Learned estimates of DFT results for materials that may not exist

When the Ga(010)/ML ZrNCl contact is calculated with ML-r2SCAN+rVV10, the unrelaxed interfacial cleavage energy is 0.19 J/m².